# Output of a DFT surrogate for real and hypothetical materials (not simulated directly)

When amorphous Sb57Sr43 oxide is calculated with ML-r²SCAN (remark: a learned potential made the glass), the formation energy is -2.34 eV/atom.
We ran ML-r²SCAN on amorphous SiO2/HfO2 with an oxide layer of 75% Ga and 25% V (remark: a learned potential made the glass; this method failed a lab check; the HfO2 is largely crystalline) and found that its threshold shift is 0.076 V.
When SeO3 in C2/m is calculated with ML-r2SCAN and r2SCAN+rVV10, the static dielectric constant is 5.98.
We ran an ML model of a dielectric-dependent hybrid+SOC on an YSc₀.₇₅In₀.₂₅O₃/KTaO₃ heterostructure, pseudomorphic on K₀.₅Na₀.₅TaO₃(001) (remark: this method failed a lab check) and found that its hole barrier from the first layer into the second is 0.03 eV.